| compound | symmetry | case | method | remark | result |
|---|---|---|---|---|---|
| O3V2 | C2/c, #15 | neutral oxygen vacancy (Vac(O)), O-rich conditions | ML-r2SCAN | - | formation energy 5.66 eV |
| K(110)/Li2O(111) | - | - | ML-r2SCAN+rVV10 with HSE06 band edges | - | Schottky barrier to the conduction band 3.52 eV |
| In0.625Al0.0625Ga0.3125Sb/Al0.8125Ga0.1875Sb on In0.3125Al0.6875Sb(001) | - | - | ML-HSE06+SOC | this method failed a lab check | conduction band offset Ec(Al0.8125Ga0.1875Sb) − Ec(In0.625Al0.0625Ga0.3125Sb) 0.62 eV |
| a-AlTaFeCo (atomic ratio Al:Ta:Fe:Co = 59:18:14:9) | - | - | ML-r2SCAN | a learned potential made the glass | formation energy per atom -0.07 eV/atom |
| Mn7SeTl | P-6m2, #187 | - | ML-r2SCAN | - | intrinsic resistivity at 300 K 72 μΩ·cm |
| YPt3/InP(110) | - | - | ML-r2SCAN | - | energy per unit interface area 0.07 J/m^2 |
| PtMg/a-SiO2 stack | - | - | ML-r2SCAN | a learned potential made the glass; this method failed a lab check | Φm,eff 3.48 eV |
| ordered Sc0.25Ga0.75N | Pmn21, #31 | - | ML-r2SCAN | without LO-TO splitting | ω_max(Γ) 710 cm⁻¹ |
| melt-quenched amorphous Hf–Y–Zr–O (19.5 at.% Hf, 9.1 at.% Y, 6.3 at.% Zr and 65.2 at.% O) | - | - | ML-r2SCAN+rVV10 | a learned potential made the glass | density 7.71 g/cm3 |
| CdHgNa4S8Sn2 | Pba2, #32 | - | ML-r2SCAN+rVV10 | - | formation enthalpy -0.88 eV/atom |
| I4MgRb2 | I4/mmm, #139 | - | ML-r2SCAN+rVV10 | - | formation enthalpy -1.49 eV/atom |
| C4H7LiO2 | P-3m1 | - | ML-r2SCAN+rVV10 | - | electron effective mass 2.03 m_0 |
| MgZnO (Mg content 31.25%)/AlGaN (Al content 37.5%) heterostructure (substrate: Al0.625Ga0.375N(10−10)) | - | - | ML-HSE06+SOC | this method failed a lab check | valence band offset Ev(Mg0.3125Zn0.6875O) − Ev(Al0.375Ga0.625N) 0.10 eV |
| MgSb4O11 | P6322 | (0001) surface | ML-RPBE | - | RPBE adsorption energy of CO -0.69 eV |
| (Ac,Ge)Ox-inserted amorphous SiO2/HfO2 (inserted cations: 75% Ac, 25% Ge) | - | - | ML-r2SCAN | a learned potential made the glass; this method failed a lab check; the HfO2 is largely crystalline | change in threshold voltage -0.531 V |
| CdSe(111)A [F-43m] contacted by Ir2Si(010) [Pnma], fit 4 | - | - | ML-r2SCAN+rVV10 with HSE06 band edges | this method failed a lab check | Schottky barrier to the conduction band 0.22 eV |
| SnSbSe | C2/m | - | ML-HSE06 | - | predicted band gap 0.12 eV |
| Ca6GaN3P2 | Fddd, #70 | - | ML-r2SCAN | without LO-TO splitting | ω_max(Γ) 590 cm⁻¹ |
| CaO(100) [Fm-3m] on GeO2(110) [P42/mnm], fit 4 | - | - | ML-r2SCAN+rVV10 with HSE06 band edges | - | valence band offset Ev(CaO) − Ev(GeO2) 3.03 eV |
| As4Si2Sr3 | C2/c, #15 | boron incorporated on the arsenic sublattice (BAs) | ML-r2SCAN+rVV10 with HSE06 band edges | further charges may be stable | (0/-) level relative to the valence band maximum 0.81 eV |
| Cs2HgO2(001) [I4/mmm] contacted by W2C(101) [Pbcn] | - | - | ML-r2SCAN+rVV10 with HSE06 band edges | this method failed a lab check | Schottky barrier to the conduction band 1.26 eV |
| TaB/Ge(111) | - | - | ML-r2SCAN with HSE06 band edges | this method failed a lab check | Schottky barrier to the conduction band 0.64 eV |
| B2Ba5CaO11Ti | P1, #1 | - | ML-r2SCAN0 | - | clamped-ion dielectric permittivity ε(∞) 3.19 |
| CdHf2O5 | C2/m, #12 | - | ML-r2SCAN | without LO-TO splitting | ω_max(Γ) 782 cm⁻¹ |
| Al2N4TiZn | Pc, #7 | - | ML-r2SCAN | - | hole effective mass mh* 1.92 m_0 |
| Al8Au6Ir21La2V14 | Pm, #6 | - | ML-r2SCAN | - | plasma energy ħω_p 2.08 eV |
| largely disordered LaZr/a-Al2O3 stack | - | - | ML-r2SCAN | a learned potential made the glass; this method failed a lab check | Φm,eff 3.33 eV |
| AgCrS4Sn | Imma, #74 | for T = 300 K | ML-r2SCAN | - | lattice thermal conductivity κl in the absence of isotopic disorder 4.0 W/mK |
| H3NdO9S2 | P21/c, #14 | - | ML-HSE06 | 4f levels left out | predicted band gap 7.80 eV |
| H2SSc2 | P-3m1, #164 | neutral scandium vacancy (VSc), Sc-rich conditions | ML-r2SCAN | - | formation energy 2.58 eV |
| La0.5Y0.5ScO3/KNbO3 heterostructure (substrate: LaInO3(001)) | - | - | an ML model of a dielectric-dependent hybrid+SOC | this method failed a lab check | conduction band offset Ec(KNbO3) − Ec(La0.5Y0.5ScO3) -3.09 eV |
| melt-quenched amorphous Si–Mg–Ge–O (26.2 at.% Si, 9.1 at.% Mg, 1.1 at.% Ge and 63.6 at.% O) | - | - | ML-r2SCAN with HSE06's shift | a learned potential made the glass; this method failed a lab check | predicted Tauc gap 5.98 eV |